Predictions of a model fitted to DFT for known or invented materials (not calculations).

[ML-r²SCAN+U] Nb2MnMg2O8 (C2/m): volume dependence of the magnetic moment, ∂ln m/∂ln V = 0.07